Estimated by a model fitted to DFT

Task: estimate the estimated HSE06 result for Ba replacing a Zr atom next to Y in place of one Zr atom in monoclinic ZrO2 (P21/c).
Answer: binding energy of the complex formed via Ba_Zr(+1) + Y_Zr(0) → Ba_Zr–Y_Zr(+1) 0.44 eV